Rough figures, taken from calculations and perturbed at random.

As for the aluminum-aluminum pair (Al_C–Al_C) in diamond (C), the binding energy (positive if they attract) (Al_C(-1) + Al_C(0) → Al_C–Al_C(-1)) with approximate r²SCAN comes out at 0.14 eV.
As for the yttrium-hydrogen pair (Y_Zr–H_i) in HfZrO4 (hafnium zirconium oxide) (No. 7, long-range-ordered alloy), the binding energy (positive if they attract) (Y_Zr(-1) + H_i(-1) → Y_Zr–H_i(-2)) with approximate PBE0 comes out at 0.42 eV.
Estimated binding energy (positive if they attract) (Ga_Si(-1) + Sb_Si(+1) → Ga_Si–Sb_Si(0)) for the gallium-antimony pair (Ga_Si–Sb_Si) in diamond cubic Si (approximate r²SCAN): about 0.57 eV.
For the binding energy (positive if they attract) (Li_Mg(0) + Sc_Mg(+1) → Li_Mg–Sc_Mg(+1)) for the lithium-scandium pair (Li_Mg–Sc_Mg) in rock-salt MgO, the approximate PBE0 value is 0.52 eV.
Approximate PBE0 puts the binding energy (positive if they attract) (v_O(0) + v_O(+2) → v_O–v_O(+2)) for the vacancy-vacancy pair (V_O–V_O) in low quartz (SiO2) (remark: v_O–v_O(+2) may not be converged) at 0.89 eV.
The approximate HSE data give the binding energy (positive if they attract) (Zr_Al(-1) + N_i(-1) → Zr_Al–N_i(-2)) for the zirconium-nitrogen pair (Zr_Al–N_i) in wurtzite AlN as about 2.72 eV.
